# Neural-network predictions for possibly hypothetical materials (not simulated directly)

Task: estimate the ML-r2SCAN+rVV10 result for Fm-3m SrF2(111) on Im-3m Fe(110) (remark: this method failed a lab check).
Answer: W_sep 0.87 J/m²

Q: What does ML-r2SCAN+rVV10 with HSE06 band edges give for a NiSi3P4 (100)/AlGaAs2 (001) [zincblende (100)] stack?
A: The E_v(film) - E_v(substrate) is 0.34 eV.

Task: estimate the ML-r2SCAN with HSE06 band edges result for diamond (001) covered by CrB (remark: this method failed a lab check).
Answer: Φ_Bn 4.27 eV

Task: estimate the ML-r2SCAN result for AgRhAsS2 in No. 4.
Answer: optical permittivity ε_opt 15.1

Q: What does ML-r2SCAN+D3 give for glassy germanium-selenium-sulfur (22 at.% Ge, 58 at.% Se and 20 at.% S) (remark: a learned potential made the glass)?
A: The estimated bandgap without tail states is 1.93 eV.

Q: What does ML-HSE06 give for C9I5N in No. 2?
A: The estimated band-gap energy is 2.17 eV.

Q: What does ML-r2SCAN+rVV10 give for the (001) surface of Y5Rh2Bi in I4/mcm?
A: The E_vac − E_F is 3.76 eV.

Q: What does ML-PBEsol give for NaSrGa2Pt6O9 in No. 156?
A: The bulk elastic modulus is 176 GPa.

Task: estimate the ML-r2SCAN+rVV10 result for a film of orthorhombic BiVO4 (010) on CaSO4 (100) (remark: this method failed a lab check).
Answer: W_sep 0.63 J/m²

Task: estimate the ML-HSE06 result for C16H22N2 in No. 118.
Answer: estimated band-gap energy 5.28 eV

Q: What does ML-r2SCAN give for Zr6TiIn3Ga7Fe14 in Cmmm?
A: The shear modulus of elasticity is 63 GPa.

Q: What does ML-r2SCAN+rVV10 give for glassy gallium-germanium-selenium (62 at.% Ga, 4 at.% Ge and 34 at.% Se) (remark: a learned potential made the glass)?
A: The E_form is -0.25 eV atom⁻¹.

Task: estimate the ML-r2SCAN result for Te2Pd2In3 in No. 12.
Answer: bulk elastic modulus 58 GPa

Task: estimate the ML-HSE06 result for Bi2MoO4(TeO3)2 in No. 15.
Answer: optical permittivity ε_opt 5.06

Q: What does ML-r2SCAN+rVV10 give for YScTe3Se in P-1?
A: The bulk elastic modulus is 41.2 GPa.

Q: What does ML-r2SCAN+rVV10 give for CuZn (110) bonded to N-terminated Ti3AlN (001) (antiperovskite type) (remark: this method failed a lab check)?
A: The W_sep is 2.44 J/m².